Surrogate-model predictions

With ML-r²SCAN+rVV10, we obtain for the LaPt2 (100)/NbRh3 (100) interface an interfacial work of separation of 4.1 J m-2.
With ML-r²SCAN+rVV10, we obtain for the ThNi2 (10-11)/Pt3Ge (112) interface an interfacial work of separation of 3.72 J m-2.